At the ML-DFT (r2SCAN) level, Ta2Co on InGaP2(001) shows an energy per unit interface area of 0.19 J/m2.
At the ML-DFT (r2SCAN) level, KCd₃Si₂Ge₄Rh₁₁ (No. 31) shows a B0 of 132 GPa.
At the ML-hybrid DFT (HSE06) level, NbOBr₃ (No. 113) shows an optical permittivity ε_opt of 4.23.
According to ML-HSE06+SOC, In₀.₁₈₇₅Al₀.₁₂₅Ga₀.₆₈₇₅As/In₀.₃₇₅Al₀.₆₂₅P₀.₇₅Sb₀.₂₅ grown on InP(001) (remark: this method failed a lab check) has a conduction band lineup (In₀.₃₇₅Al₀.₆₂₅P₀.₇₅Sb₀.₂₅ measured from In₀.₁₈₇₅Al₀.₁₂₅Ga₀.₆₈₇₅As) of 0.47 eV.